Surrogate-model predictions

| crystal | symmetry | system | theory | remark | result |
|---|---|---|---|---|---|
| monoclinic HfO2 | P21/c | As on O's site next to interstitial Cu | ML-HSE | shallow levels aren't counted | (0/2−) CTL above the VBM 5.02 eV |
| alpha-Al2O3 | R-3c | vacancy of O next to interstitial Cu | ML-predicted HSE | shallow levels aren't counted | (3+/2+) CTL above the VBM 2.77 eV |
| alpha-quartz SiO2 | P3_221 | Na_Si–Ga_Si pair | ML-HSE | shallow levels aren't counted | (0/−) CTL above the VBM 2.21 eV |